Predictions of a model fitted to DFT for possibly hypothetical materials

[ML-r2SCAN] La3Ir/a-HfO2 stack (remark: a learned potential made the glass; this method failed a lab check): effective workfunction Φ_eff = 3.28 eV
[ML-r2SCAN] crystalline Re3Tl/a-ZrO2 stack (remark: a learned potential made the glass; this method failed a lab check): effective workfunction Φ_eff = 4.21 eV